Predictions of a model fitted to DFT for possibly hypothetical materials (not first-principles results):

When VH2 on InAlAs2(110) is calculated with ML-DFT (r2SCAN), the interfacial energy per unit area (γ_int) is 1.2 J/m2.

When F-43m BP(110) on P61 In2Se3(10-10) is calculated with ML-r2SCAN+rVV10 (remark: this method failed a lab check), the ideal work of separation (W_sep) is 0.8 J/m2.

When Pr2SiO4(CN2) (P-1) is calculated with ML-DFT (r2SCAN), the rigidity modulus is 44 GPa.

When antimony orthophosphate (SbPO4) (P2_1/c) is calculated with ML-r2SCANh, the electronic part of the relative permittivity (εel) is 3.4.

When cubic Co3O4(100) grown on cubic GaAs(100) is calculated with ML-r2SCAN+rVV10 with HSE06 band edges, the valence band discontinuity ΔEv (positive if higher in the film) is -1.5 eV.

We ran ML-r2SCAN+rVV10 on tetragonal InGaSb2(100) [zincblende (110)] covered by tetragonal InGaP2(100) [zincblende (110)] (remark: this method failed a lab check) and found that its ideal work of separation (W_sep) is 0.9 J/m2.

We ran ML-hybrid DFT (HSE06) on a (001) slab of CaBiCuS3 (P2_1/m) (from the bulk band edges) and found that its E_vac − E_VBM is 5.4 eV.

We ran ML-hybrid DFT (HSE06) on cadmium metatitanate (CdTiO3) (Pnma) and found that its electronic part of the relative permittivity (εel) is 5.7.

When Zr4Cu (I4/m) is calculated with ML-DFT (r2SCAN), the compression modulus is 98 GPa.

When Sr2Cu3 (P-3m1) is calculated with ML-r2SCAN+rVV10, the rigidity modulus is 14 GPa.

We ran ML-hybrid DFT (HSE06) on I replacing Te in ZnBeTe2 (I-42d) (remark: further charges may be stable) and found that its transition level ε(+/0) measured from the VBM is 2.4 eV.

When Ba4Si2Ge2TeSe (P1) is calculated with ML-HSE06 with spin-orbit coupling where it matters, over all directions, the electron band mass is 0.7 m_e.

We ran ML-DFT (r2SCAN) on 68.4SiO2–25.7P2O5–5.9Ta2O5 glass (mol%) (remark: a learned potential made the glass) and found that its zero-frequency dielectric constant is 5.0.

We ran ML-r2SCAN, averaged at 300 K, over all directions on NiCaO2 (P4/mmm) and found that its average effective mass of holes is 1.1 m_e.

We ran ML-DFT (r2SCAN) on amorphous W61Sn39 oxide (remark: a learned potential made the glass) and found that its zero-frequency dielectric constant is 11.

We ran ML-HSE06 + SOC on ZnCdSe (Zn fraction 0.5625)/InAlAs (In fraction 0.375) on a (001) Zn0.625Cd0.375Se substrate (remark: this method failed a lab check) and found that its valence band discontinuity ΔEv (positive if higher in the first layer) is -0.6 eV.

We ran ML-DFT (r2SCAN) on Se in Ag at 700 K and found that its grain boundary segregation free energy is -0.3 eV.

We ran ML-DFT (r2SCAN) on CaIr4B (P6/mmm) and found that its predicted Eg is 0.0 eV.

When rhombohedral PdCoO2(0001) deposited on cubic GeTe(100) is calculated with ML-r2SCAN+rVV10 with HSE06 band edges (remark: this method failed a lab check), the n-type SBH is 0.3 eV.

When N replacing O in BaNiO2 (Cmcm) is calculated with ML-hybrid DFT (HSE06) (remark: further charges may be stable), the transition level ε(+/0) measured from the VBM is 0.4 eV.

When KSrAsO4 (R-3) is calculated with ML-hybrid DFT (HSE06), the predicted Eg is 5.9 eV.

We ran ML-r2SCANh on Sr2ThTa2O6(BO3)2 (R-3) (remark: without LO-TO splitting) and found that its highest optical phonon frequency at Γ is 1235 cm^-1.

We ran ML-BEEF-vdW, on RPBE's structures on a (100) slab of molybdenum(IV) oxide (MoO2) (P4_2/mnm) and found that its ΔE_CO* (BEEF-vdW) is -0.7 eV.

When Ge/In0.625Al0.125Ga0.25As0.25P0.75 on a (001) GaAs substrate is calculated with ML-HSE06 + SOC (remark: this method failed a lab check), the valence band discontinuity ΔEv (positive if higher in the first layer) is 0.8 eV.

When the (100) surface of SiO2 (Pca21) (from the bulk band edges) is calculated with ML-DFT (r2SCAN), the E_vac − E_VBM is 9.6 eV.

When SiGe (Ge fraction 0.9375)/InAlP (In fraction 0.0625) on a (001) Ge substrate is calculated with ML-HSE06 + SOC (remark: this method failed a lab check), the conduction band discontinuity ΔEc (positive if higher in the second layer) is -0.4 eV.

We ran ML-r2SCAN0 on cadmium aluminum oxide (CdAl2O4) (R-3) and found that its static dielectric constant is 6.2.

We ran ML-r2SCAN+rVV10 on a two-layer V2Se3 slab (remark: this method failed a lab check) and found that its work of adhesion (Wad) is 0.34 J/m2.

When trigonal Sc2C(0001) deposited on hexagonal NaO(10-10), lattice match 2 is calculated with ML-r2SCAN+rVV10 with HSE06 band edges (remark: this method failed a lab check), the n-type SBH is 0.9 eV.

When MoLa2 (R-3m) is calculated with ML-DFT (r2SCAN), the predicted Eg is 0.0 eV.

When cubic LaSb(100) deposited on cubic BaO(100), lattice match 2 is calculated with ML-r2SCAN+rVV10 with HSE06 band edges (remark: this method failed a lab check), the n-type SBH is 0.7 eV.

We ran ML-DFT (r2SCAN) on MgAl2GeP4 (Pmc21) and found that its clamped-ion permittivity ε∞ computed with the r2SCAN functional is 7.9.